# ML estimates for materials that may not exist (not simulated directly)

With ML-r²SCAN, we obtain for LiY2AlB8 (lithium yttrium aluminum boride) [Amm2, no. 38] an interband imaginary permittivity ε″ at 3 eV of 9.8.

Calculations on Sr2Zn3In5 [P-4m2] with ML-r²SCAN yield an interband imaginary permittivity ε″ at 3 eV of 15.0.

Calculations on La2Ni3ZnSb4 (lanthanum nickel zinc antimonide) [P-4m2, no. 115] with ML-r²SCAN yield an interband imaginary permittivity ε″ at 3 eV of 13.0.

With ML-r²SCAN, we obtain for ScPt4Zn3 [R-3m] an interband imaginary permittivity ε″ at 3 eV of 10.1.

With ML-r²SCAN, we obtain for the Sr-Zn-V compound SrZnV5 [Amm2, no. 38] an interband imaginary permittivity ε″ at 3 eV of 16.5.

Calculations on Al56Zn4Ga3Sb (aluminum zinc gallium antimonide) [P1, no. 1] with ML-r²SCAN yield an interband imaginary permittivity ε″ at 3 eV of 6.48.

With ML-r²SCAN, we obtain for AuRhIrGa [F-43m] an interband imaginary permittivity ε″ at 3 eV of 12.9.

Calculations on the Zr-Nb compound ZrNb2 [I4/mmm, no. 139] with ML-r²SCAN yield an interband imaginary permittivity ε″ at 3 eV of 17.7.

With ML-r²SCAN, we obtain for the Ta-Nb compound Ta3Nb2 [I4/mmm, no. 139] an interband imaginary permittivity ε″ at 3 eV of 17.6.

Calculations on Ba6In2Sb (barium indium antimonide) [R-3m, no. 166] with ML-r²SCAN yield an interband imaginary permittivity ε″ at 3 eV of 7.67.

With ML-r2SCAN+rVV10, we obtain for Zr3Te2S4 [P3m1] an interband imaginary permittivity ε″ at 3 eV of 5.14.

With ML-r²SCAN, we obtain for AuLaHf [P21/m] an interband imaginary permittivity ε″ at 3 eV of 10.0.